Estimates from a network trained on simulations for known or invented materials (not calculations):

With ML-r2SCAN, we obtain for the (001) surface of KRa15Sr7GdAs16 in P1 a surface energy per unit area of 0.42 J/m². Calculations on C14H12BF2NO2 (310) in Cc with ML-r2SCAN+rVV10 yield a surface energy per unit area of 0.15 J/m².